Compound	Space group	Case	Method	Remark	Result
LaMn2Ni3	P6/mmm	-	ML-r²SCAN	-	estimated VBM–CBM gap 0.00 eV
orthorhombic TiSn3O8	Pmmm	-	ML-r²SCAN	-	high-frequency dielectric constant ε∞ (r2SCAN) 4.62
tetragonal EuNb2Co2W6O23	I-4m2	-	ML-r²SCAN+U	-	plasma frequency 1.16 eV
orthorhombic Pt2Tc(101)	Pnma	-	ML-r²SCAN	-	E_vac − EF 5.18 eV
1L phosphorene/CoSi2 (110)	-	-	ML-r²SCAN+rVV10 with HSE06 band edges	this method failed a lab check	electron Schottky barrier 0.58 eV
amorphous In0.62Si0.33Zn0.05O1.64	-	-	ML-r²SCAN	a learned potential made the glass	static dielectric constant 11.5
ZrPd3 on SiGe(110)	-	-	ML-r²SCAN	-	interfacial energy σ 0.79 J/m^2
orthorhombic Y2Pb	Pnma	-	ML-r²SCAN	-	estimated VBM–CBM gap 0.00 eV
Ba2LaSbO6	R-3	F on O's site, in the growth that favours it most	ML-r²SCAN with HSE06 band edges	further charges may be stable	formation energy for EF in the middle of the band gap 0.83 eV
orthorhombic Pr4Ag2Ge2O11	Pbcn	-	ML-r²SCAN	-	high-frequency dielectric constant ε∞ (r2SCAN) 4.20
1L Bi2Te3/WSi2 (110)	-	-	ML-r²SCAN+rVV10 with HSE06 band edges	this method failed a lab check	electron Schottky barrier -0.69 eV
amorphous Te83Pb17 oxide	-	-	ML-r²SCAN	a learned potential made the glass	static dielectric constant 23.8